Estimated by a model fitted to DFT

ML-r2SCAN+rVV10 run on monoclinic Sr2Ru3O10(100) on orthorhombic RuP2(010) (remark: this method failed a lab check: work of separation) finished: ideal work of separation (W_sep) = 0.52 J m-2
ML-r2SCAN+rVV10 run on NaTl-type LiGa(110) on rock-salt GdSb(100) finished: ideal work of separation (W_sep) = 1.28 J m-2
ML-r2SCAN+rVV10 run on cubic ScSe(100) on cubic BaZrO3(100) (remark: this method failed a lab check: work of separation) finished: ideal work of separation (W_sep) = 0.67 J m-2
ML-r2SCAN+rVV10 run on TiSi2(010) (Cmcm) on InSe(0001) (P6_3/mmc) (remark: this method failed a lab check: work of separation) finished: ideal work of separation (W_sep) = 1.05 J m-2
ML-r2SCAN+rVV10 run on hexagonal Sc5Ge3(10-10) on bcc Li(110) finished: ideal work of separation (W_sep) = 1.64 J m-2
ML-r2SCAN+rVV10 run on RuAl(110) on top of Ta-terminated ε-Fe2N-type Ta2N(0001) (remark: this method has passed no lab check, and failed one on pairs that react) finished: separation work = 5.44 J m-2
ML-r2SCAN+rVV10 run on I4/m Nb4N5(001) on P21/c Pt5Se4(001) finished: ideal work of separation (W_sep) = 1.44 J m-2
ML-r2SCAN+rVV10 run on Pm-3m CuAu3(111) on C2/c Nb2O5(100) (remark: this method failed a lab check: work of separation) finished: ideal work of separation (W_sep) = 0.89 J m-2
ML-r2SCAN+rVV10 run on fcc Au(100) on tetragonal Ba2CaWO6(110) (remark: this method failed a lab check: work of separation) finished: ideal work of separation (W_sep) = 1.03 J m-2
ML-r2SCAN+rVV10 run on NaTl-type LiGa(100) on orthorhombic Nb2C(100) finished: ideal work of separation (W_sep) = 2.92 J m-2
ML-r2SCAN+rVV10 run on hexagonal Tb(0001) on hexagonal K3Bi(10-10) (remark: this method failed a lab check: work of separation) finished: ideal work of separation (W_sep) = 0.74 J m-2
ML-r2SCAN+rVV10 run on cubic MgPd(100) on orthorhombic Te2SO7(010) (remark: this method failed a lab check: work of separation) finished: ideal work of separation (W_sep) = 0.87 J m-2
ML-r2SCAN+rVV10 run on orthorhombic BaTiO3(100) on tetragonal AlInAs2(001) [zincblende (100)] finished: ideal work of separation (W_sep) = 1.2 J m-2
ML-r2SCAN+rVV10 run on cubic MgAu(100) on monoclinic TaON(11-1) (remark: this method failed a lab check: work of separation) finished: ideal work of separation (W_sep) = 1.85 J m-2
ML-r2SCAN+rVV10 run on Ag(111) on BaWO4(101) (scheelite structure) (remark: this method failed a lab check: a work of adhesion's change between two substrates) finished: separation work = 0.45 J m-2
ML-r2SCAN+rVV10 run on hexagonal MoC(10-10) on cubic PbTiO3(100) (remark: this method failed a lab check: work of separation) finished: ideal work of separation (W_sep) = 1.38 J m-2